Output of a DFT surrogate for known or invented materials (not calculations).

With ML-r2SCAN+rVV10 with HSE06 band edges, we obtain for a Sb(0001) contact to monolayer BiOCl (remark: this method failed a lab check) an electron Schottky barrier of 0.0 eV.
With ML-r2SCAN+rVV10 with HSE06 band edges, we obtain for a Pb(100) contact to monolayer GaTe (remark: this method failed a lab check) an electron Schottky barrier of 0.5 eV.
With ML-r2SCAN+rVV10 with HSE06 band edges, we obtain for a Ni(111) contact to monolayer WSe2 (remark: this method failed a lab check) an electron Schottky barrier of 0.8 eV.
With ML-r2SCAN+rVV10 with HSE06 band edges, we obtain for a Ni(100) contact to monolayer GaTe (remark: this method failed a lab check) an electron Schottky barrier of 0.8 eV.